Estimated by a model fitted to DFT

Calculations on W_In–Cu_i in CuAu-I ordered InGaAs2 (chemically ordered alloy) with ML-predicted DFT-HSE06 yield a binding energy (positive if they attract) (W_In(+1) + Cu_i(+1) + 2 e⁻ → W_In–Cu_i(0)) of 0.03 eV. Calculations on a K interstitial defect paired with a vanadium interstitial defect in quartz (SiO2) (P3221, No. 154) with estimated DFT-HSE06 yield a binding energy (positive if they attract) (Fermi level at mid-gap) of -0.81 eV. With estimated DFT-HSE06, we obtain for Sn_Si–V_Si in 4H-SiC (P63mc, No. 186) a binding energy (positive if they attract) (Sn_Si(0) + v_Si(0) + h⁺ → Sn_Si–v_Si(+1)) of 0.19 eV. With ML-DFT-HSE06, we obtain for Sn_In–Ti_In in InGaZnO4 (P2/m, No. 10) (chemically ordered alloy) a binding energy (positive if they attract) (between neutral defects) of -0.31 eV. With ML-predicted DFT-HSE06, we obtain for As on Si's site next to Sn on Si's site in zinc-blende SiGe (F-43m) (an ordered alloy) a binding energy (positive if they attract) (Fermi level at the conduction band's bottom) of 0.01 eV. Calculations on La on Hf's site next to interstitial F in monoclinic HfO2 (P21/c) with estimated DFT-HSE06 (remark: shallow levels aren't counted) yield a transition level above valence band (0/-2) of 1.69 eV. Calculations on Cu_i–F_i in rutile GeO2 (P42/mnm, No. 136) with ML-predicted DFT-HSE06 yield a binding energy (positive if they attract) (Cu_i(+1) + F_i(-1) → Cu_i–F_i(0)) of 0.9 eV. Calculations on Ti_Mo–Ti_Mo in 2H-MoS2 with estimated DFT-HSE06 yield a binding energy (positive if they attract) (Fermi level at the conduction band's bottom) of -1.51 eV.